# Estimates from a network trained on simulations for possibly hypothetical materials (not simulated directly)

A neutral Si vacancy (V_Si) in PrCr2Si6 (Immm) (silicon chemical potential at its upper limit) was studied in ML-r2SCAN meta-GGA, where its formation energy without structural relaxation equals 1.41 eV.

A neutral Y vacancy (V_Y) in YBi2 (P4/mmm) (yttrium chemical potential at its upper limit) was studied in ML-r2SCAN meta-GGA, where its formation energy without structural relaxation equals 3.23 eV.

A neutral Pb vacancy (V_Pb) in Rh3Pb2Sn (P6/mmm) (lead chemical potential at its upper limit) was studied in ML-r2SCAN meta-GGA, where its formation energy without structural relaxation equals 2.32 eV.

A neutral O vacancy (V_O) in iron orthotantalate (C2/c) (oxygen chemical potential at its upper limit) was studied in ML-r2SCAN meta-GGA, where its formation energy without structural relaxation equals 5.3 eV.